Within ML-r2SCAN+rVV10, Sr2AgZn7 (P-4m2) is found to have a volume of 20 Å^3/atom. Cs10Ge4Te3 (P-42m) was studied in ML-r2SCAN+rVV10, where its energy offset between the first and second valence bands equals 0.00 eV. Y3Sc14In8W2 (P-1) was studied in ML-DFT-r2SCAN, where its elastic stiffness constant C44 equals 43 GPa. Within ML-r2SCAN+U, GaTiO3 (P-3m1) is found to have a vibrational free energy F_vib at T = 298 K of 47 meV per atom. Pu2Pd2In (P4/mbm) was studied in ML-DFT-r2SCAN, where its imaginary part of the interband dielectric function at 2 eV equals 18. CsKInSb2 (Cmcm) was studied in ML-r2SCAN+rVV10, where its predicted smallest direct gap equals 0.6 eV. Se replacing P in MgSiAsP (Cc) (under the most favorable growth conditions for the defect) was studied in ML-r2SCAN with HSE06 band edges (remark: further charges may be stable), where its formation energy in the +1 charge state with the Fermi level at the valence band maximum equals 0.0 eV. Within ML-DFT-r2SCAN, Sr8Ca8Ga4AgPt (Amm2) is found to have an electrical resistivity times electron MFP of 47 ×10⁻¹⁶ Ω m². Within ML-DFT-r2SCAN, Pt4Rh2CuSe (R-3m) is found to have a hyperbolic bandwidth of 0.00 eV. Within ML-r2SCAN with HSE06 band edges, Sb replacing Ge in yttrium digermanate (Y2Ge2O7) (P2_1/m) (under the most favorable growth conditions for the defect) (remark: further charges may be stable) is found to have a formation energy in the +1 charge state with the Fermi level at the valence band maximum of -2.1 eV. Within ML-r2SCAN shifted to the HSE06 gap, K2ZnPu3O12 (P2_12_12_1) is found to have a Vd of 9. CaNi2Si2 (P4/nmm) was studied in ML-DFT-r2SCAN, where its unscreened Drude ħω_p equals 5.0 eV.